Output of a DFT surrogate for possibly hypothetical materials (not calculations).

[ML-r²SCAN+rVV10] TlAgUSe3 (#187) (remark: without LO-TO splitting): highest phonon wavenumber at q = 0 (without LO–TO splitting) = 195 cm-1
[ML-r2SCAN meta-GGA] DyYO3 (#62), (101) facet: specific surface energy = 1.33 J/m²
[ML-HSE06 hybrid DFT] InAgGeTe2Se2 (#5): predicted bandgap = 1.26 eV
[ML-r2SCAN meta-GGA] melt-quenched amorphous Al0.71Ta0.29O1.79 (remark: a learned potential made the glass): dielectric constant κ (static) = 11.2
[ML-r²SCAN+rVV10 with HSE06 band edges] ZnGa2P2S (#36), Zn self-interstitial, under the most favorable growth conditions for the defect (remark: further charges may be stable): defect formation energy E^f for a mid-gap Fermi level = 2.59 eV
[ML-r²SCAN+U+rVV10] Cd7MoO16 (#2): shear modulus = 32.4 GPa
[ML-HSE06 hybrid DFT] V3N5F3 (Cc), (010) surface, from the bulk band edges: ionization potential (IP) = 6.76 eV
[ML-r²SCAN+rVV10] ScNbO4 (#12): predicted bandgap = 3.78 eV
[ML-r2SCAN meta-GGA] amorphous SiO2/HfO2 with a mixed-oxide dipole layer (50% Be, 50% La) (remark: a learned potential made the glass; this method failed a lab check; the HfO2 is largely crystalline): Vt shift = -0.354 V
[ML-r²SCAN with HSE06 band edges] Zn2GaNbN4 (Pmn21), N vacancy, in the growth that favours it most (remark: further charges may be stable): defect formation energy E^f for a mid-gap Fermi level = 1.85 eV
[ML-HSE06 hybrid DFT] Pr5As2O10Cl (#12), (10-1) facet, from the bulk band edges (remark: 4f levels left out): ionization potential (IP) = 5.89 eV
[ML-r2SCAN meta-GGA] Pr14VCu7Ni14 (P-1), (10-1) surface: workfunction = 2.73 eV
[ML-DFT (PBEsol)] ZrFeB4 (#35): intrinsic resistivity at 300 K = 37.2 μΩ cm
[ML-r²SCAN+rVV10 with HSE06 band edges] Sb(0001)–LaPO4(010) interface: Schottky barrier Φn = 3.91 eV
[ML-r²SCAN+rVV10] melt-quenched amorphous Cr34N29Y37 (mass density 2.346 g cm⁻³) (remark: a learned potential made the glass): Young's modulus (Y) = 101 GPa
[ML-r2SCAN meta-GGA] RhSi3Te3 (P1): mh* = 0.54 m_0